{"formula": "Ba2Ge3O8", "sg": "P21/c", "case": "O vacancy", "xc": "ML-DD-RSH-CAM", "remark": "further charges may be stable", "(+1/0) level relative to the valence band maximum [eV]": 4.07}